# Estimates from a network trained on simulations for materials that may not exist (not simulated directly)

Calculations on cadmium-site indium (In_Cd) in Cd2Ge2As3P in C2 with ML-r2SCAN+rVV10 with HSE06 band edges (remark: further charges may be stable) yield a transition level above valence band (+1/0) of 0.79 eV.
Calculations on Sc3ZrC2N2 in P4/mmm with ML-r²SCAN yield a formation energy of -1.40 eV per atom.